Surrogate-model predictions

ferroelectric orthorhombic hafnium dioxide, defect pair of a nickel interstitial and substitutional aluminum on the hafnium site (Ni_i–Al_Hf)
functional: ML-estimated HSE06
remark: shallow levels aren't counted
E(0/+) - E_VBM: 2.63 eV

4H-SiC in P63mc, N on C's site next to Se on C's site
functional: ML-HSE06
pairing energy for (N_C–Se_C)^- formed from N_C^+ + Se_C^0 + 2 e⁻ (energy released on pairing): 0.42 eV